# Neural-network predictions for materials that may not exist (not first-principles results)

[ML-r²SCAN+rVV10 with HSE06 band edges] Fd-3m Si(100) on P63mc ZnO(10-10): valence offset (film less substrate) = 2.37 eV
[ML-r²SCAN+rVV10 with HSE06 band edges] F-43m ZnS(110) on Fm-3m KF(100), fit 2: valence offset (film less substrate) = 2.87 eV
[ML-r²SCAN+rVV10 with HSE06 band edges] BaMgF4(010) [Cmc21]/CaZn2P2(10-11) [P-3m1] interface: valence offset (film less substrate) = -6.49 eV
[ML-r²SCAN+rVV10 with HSE06 band edges] P3221 SiO2(10-10) on R-3m NaScO2(10-14): valence offset (film less substrate) = -1.26 eV